Ca6Ti3Ga2Cu10W2 (P4/mbm, tetragonal) was studied in ML-r2SCAN meta-GGA, where its bare plasma frequency ωpl equals 2.38 eV. Within ML-r²SCAN+rVV10, SnTaO4 (C2, monoclinic) is found to have an estimated band-gap energy of 2.26 eV. Within ML-HSE06 + spin-orbit coupling, CdS0.5625Te0.4375/Al0.375Ga0.625Sb on GaSb(001) (remark: this method failed a lab check) is found to have a ΔEv (CdS0.5625Te0.4375 relative to Al0.375Ga0.625Sb) of -1.01 eV. Within ML-r²SCAN+rVV10, non-crystalline La0.62Te0.38O1.69 (remark: a learned potential made the glass) is found to have a formation energy per atom of -2.70 eV per atom. YMn2Ge2 (I4/mmm) was studied in ML-r2SCAN meta-GGA, where its rigidity modulus equals 55 GPa. rhombohedral LaAlO3(01-12) covered by tetragonal AlInP2(112) [zincblende (110)] was studied in ML-r²SCAN+rVV10 with HSE06 band edges, where its ΔEv (AlInP2 relative to LaAlO3) equals 2.12 eV. CrNi9Al2 (P4/mmm, tetragonal) was studied in ML-r2SCAN meta-GGA, where its incompressibility equals 203 GPa. MgCd4S5 (R3m) was studied in ML-r²SCAN and r²SCAN+rVV10, where its static k value equals 8.2. FeZn2 (P4/mmm, tetragonal) was studied in ML-r2SCAN meta-GGA, where its bare plasma frequency ωpl equals 6.05 eV. Within ML-r²SCAN+rVV10, a-Ga0.5Hf0.25Ge0.25 (remark: a learned potential made the glass) is found to have a modulus of elasticity of 91 GPa. The (001) face of K2Ge3O7 (P21/m, monoclinic) was studied in ML-r2SCAN meta-GGA, where its E_vac − E_VBM equals 5.21 eV. an orthorhombic PtSi(101) contact to cubic MgO(100) was studied in ML-r²SCAN+rVV10 with HSE06 band edges (remark: this method failed a lab check), where its n-type SBH equals 3.67 eV. Within ML-HSE06 hybrid DFT, interstitial N in Si3N4 (Fd-3m) (remark: further charges may be stable) is found to have an acceptor level (-/0) above Ev of 2.76 eV. The (100) face of Tm3CN (Pm-3m, cubic) was studied in ML-r2SCAN meta-GGA, where its WF equals 2.74 eV. Within ML-HSE06+D3, CaHf2TeO8 (Cmmm) is found to have an estimated band-gap energy of 4.00 eV. A magnesium-on-gallium substitution in ordered Ga0.25Al0.75P (P-43m, cubic) was studied in ML-r²SCAN with HSE06 band edges (remark: further charges may be stable), where its acceptor level (-/0) above Ev equals 0.12 eV.